Estimates from a network trained on simulations (not first-principles results).

Compound; Theory; Remark; Formation energy [eV per atom]
Co58Ni42 metallic glass; ML-r2SCAN meta-GGA; a learned potential made the glass; 0.09